Estimated by a model fitted to DFT

Task: estimate the ML-predicted r²SCAN+rVV10 result for bcc Nb(110) covered by hexagonal PdTe(10-10).
Answer: interface separation energy 3.05 J m-2

Q: What does ML-predicted r²SCAN+rVV10 give for I4/mcm W5Si3(100) on Im-3m Nb(110)?
A: The interface separation energy is 3.55 J m-2.

Q: What does ML-predicted r²SCAN+rVV10 give for face-centered cubic Ag(110) covered by hexagonal ZrB<sub>2</sub>(0001)?
A: The interface separation energy is 2.87 J m-2.

Task: estimate the ML-predicted r²SCAN+rVV10 result for face-centered cubic Ag(100) covered by monoclinic CuAl(001).
Answer: interface separation energy 2.64 J m-2

Task: estimate the ML-predicted r²SCAN+rVV10 result for P63mc PbI2(0001) on Pm-3m SrTiO3(110).
Answer: interface separation energy 0.27 J m-2

Task: estimate the ML-predicted r²SCAN+rVV10 result for hexagonal Ta<sub>2</sub>AlC(0001) covered by bcc Nb(111).
Answer: interface separation energy 4.59 J m-2

Task: estimate the ML-predicted r²SCAN+rVV10 result for CsCl-type NdCd(111) covered by bcc Nb(110).
Answer: interface separation energy 2.69 J m-2

Task: estimate the ML-predicted r²SCAN+rVV10 result for cubic Laves phase YNi<sub>2</sub>(110) covered by tetragonal Mo<sub>5</sub>Ge<sub>3</sub>(110).
Answer: interface separation energy 3.92 J m-2